Estimates for ideal, clean interfaces

Within ML-r2SCAN+rVV10, Mg(0001) on Ca-ended CaTiO3(010) (orthorhombic perovskite structure) (remark: this method failed a lab check: a work of adhesion's change between two substrates) is found to have an interfacial cleavage energy of 0.7 J m⁻².